Estimates, from a fitted model

Columns: ML-estimated atomic volume Ω [Å³]; ML-estimated heat conductivity [W/(m K)]
RhRuGe: 13.83 6.5
K3Sr4Si3O9F5: 15.09 1.5
NiAl2Sb2: 21.3 21
La2Hf1.5Zr0.5O7: 14.15 1.7
orthorhombic MnInCO5 (Pnma, #62): 11.23 3.6
CdGeH6: 11.87 2.0
HoCuN: 14.62 6.3
tetragonal Se2O5F2 (P-421c, #114): 15.17 2.0
Cs2MnNiClF7: 18.27 1.0
Tl2V2GeS8: 23.7 0.79
RbCeF5: 17.39 1.8
CeCuAs2: 20.0 7.3
GaClO2F4: 13.94 1.7
KO29V9Zn6: 13.60 2.4
Tm2H2W3Se2O17: 12.55 1.7
Ce2(Zn2Si)3: 18.51 2.1